Surrogate-model predictions

| formula | functional | remark | result |
|---|---|---|---|
| I41/amd YSi2(103) on Pm-3m LuPd(100) | estimated r²SCAN+rVV10 | - | work per unit area to separate the interface into two free surfaces 2.7 J m-2 |
| Sn(100) on BN(110) (zinc blende structure) | estimated r²SCAN+rVV10 | this method failed its lab check | reversible work per unit area to separate the interface into two free surfaces 0.5 J m-2 |
| P4/nmm BaHI(001) on P42/mnm SnO2(110) | estimated r²SCAN+rVV10 | - | work per unit area to separate the interface into two free surfaces 0.4 J m-2 |
| cubic PdCu3(111) on cubic FeNi3(111) | estimated r²SCAN+rVV10 | - | work per unit area to separate the interface into two free surfaces 4.2 J m-2 |
| orthorhombic Pd2B(110) on cubic Rb2O(110) | estimated r²SCAN+rVV10 | this method failed a lab check: work of separation | work per unit area to separate the interface into two free surfaces 1.3 J m-2 |
| Pm-3m ZrIr3(100) on Fm-3m ScSe(100) | estimated r²SCAN+rVV10 | - | work per unit area to separate the interface into two free surfaces 3.2 J m-2 |
| orthorhombic IrSi(011) on bcc Nb(110) | estimated r²SCAN+rVV10 | - | work per unit area to separate the interface into two free surfaces 4.3 J m-2 |
| cubic LuMg(110) on half-Heusler ZrCoBi(110) | estimated r²SCAN+rVV10 | this method failed a lab check: work of separation | work per unit area to separate the interface into two free surfaces 2.4 J m-2 |
| hexagonal Sm(0001) on α-Pt2Si(101) | estimated r²SCAN+rVV10 | - | work per unit area to separate the interface into two free surfaces 3.6 J m-2 |
| orthorhombic TiSi(110) on trigonal La2O2S(01-11) | estimated r²SCAN+rVV10 | this method failed a lab check: work of separation | work per unit area to separate the interface into two free surfaces 1.2 J m-2 |
| P4/nmm HfSiS(001) on P63mc CdBr2(0001) | estimated r²SCAN+rVV10 | this method failed a lab check: work of separation | work per unit area to separate the interface into two free surfaces 0.3 J m-2 |
| tetragonal Cr5B3(001) on tetragonal Mo2B(001) | estimated r²SCAN+rVV10 | - | work per unit area to separate the interface into two free surfaces 7.3 J m-2 |